Machine-learning estimates, not calculations

formula & theory & remark & work of separation [J/m²] \\
\hline
hexagonal AlTi$_{4}$N$_{3}$ (0001)/trigonal Co$_{2}$AlSi$_{2}$ (0001) interface & estimated r²SCAN+rVV10 & - & 4.56 \\
hexagonal Cr$_{2}$AlC (0001)/tetragonal HfO$_{2}$ (001) interface & estimated r²SCAN+rVV10 & this method failed a lab check: work of separation & 2.22 \\
Im-3m W(100) on Pnma TiB(101) & estimated r²SCAN+rVV10 & - & 6.08 \\
monoclinic Ni$_{3}$Sn$_{4}$ (100)/rhombohedral KHoS$_{2}$ (0001) interface & estimated r²SCAN+rVV10 & this method failed a lab check: work of separation & 0.44 \\
cubic GaAs (110)/rhombohedral CsICl$_{2}$ (01$\bar{1}$2) interface & estimated r²SCAN+rVV10 & - & 0.37 \\
hexagonal Ru (0001)/rhombohedral CdCN$_{2}$ (01$\bar{1}$2) interface & estimated r²SCAN+rVV10 & this method failed a lab check: work of separation & 1.32 \\
hexagonal Re (0001)/cubic Ba$_{3}$SnO (110) interface & estimated r²SCAN+rVV10 & - & 1.28 \\
cubic CoSi (110)/cubic Li$_{3}$NbO$_{4}$ (110) interface & estimated r²SCAN+rVV10 & this method failed a lab check: work of separation & 1.16 \\
I41md NbP(101) on P42/mnm RuO2(110) & estimated r²SCAN+rVV10 & - & 2.8 \\
Sc (0001) deposited on CuAl2-type Ta$_{2}$B (101) & estimated r²SCAN+rVV10 & this method has passed no lab check, and failed one on pairs that react & 3.9 \\
hexagonal C (0001)/hexagonal ZrTe (10$\bar{1}$0) interface & estimated r²SCAN+rVV10 & - & 0.33 \\
orthorhombic TiGe$_{2}$ (010)/cubic Mo (110) interface & estimated r²SCAN+rVV10 & - & 3.77 \\